Machine-learning estimates, not calculations

| compound | theory | remark | separation work [J/m²] |
|---|---|---|---|
| cubic niobium-tin (110) grown on hexagonal cobalt (10-11) | ML-predicted r2SCAN+rVV10 | - | 4.2 |
| P63/mmc Ti(0001) on Cmcm YGe3(001) | ML-predicted r2SCAN+rVV10 | - | 3.5 |
| hexagonal ruthenium (10-11) grown on trigonal MgBe2N2 (0001) | ML-predicted r2SCAN+rVV10 | this method failed a lab check: work of separation | 2.1 |
| orthorhombic Sr2SnS4 (100) grown on polar orthorhombic zirconia (110) | ML-predicted r2SCAN+rVV10 | - | 1 |
| cubic LaCd (100) grown on orthorhombic ZrPtGe (101) | ML-predicted r2SCAN+rVV10 | - | 2.8 |
| tetragonal pentamolybdenum trisilicide (110) grown on cubic Mo3Ga (110) | ML-predicted r2SCAN+rVV10 | - | 5.2 |
| tetragonal titanium aluminide (001) grown on tetragonal V3B2 (201) | ML-predicted r2SCAN+rVV10 | - | 5.1 |
| A15 tungsten (110) grown on tetragonal Mo5Ge3 (100) | ML-predicted r2SCAN+rVV10 | - | 3.9 |
| Im-3m Na(100) on Fm-3m MgSe(100) | ML-predicted r2SCAN+rVV10 | this method failed a lab check: work of separation | 0.5 |
| hexagonal lanthanum (0001) grown on face-centered cubic platinum (100) | ML-predicted r2SCAN+rVV10 | - | 4.9 |
| face-centered cubic platinum (111) grown on rhombohedral RbHoSe2 (10-14) | ML-predicted r2SCAN+rVV10 | this method failed a lab check: work of separation | 1.4 |
| monoclinic vanadium pentoxide (001) grown on monoclinic manganese phosphorus trisulfide (001) | ML-predicted r2SCAN+rVV10 | - | 0.2 |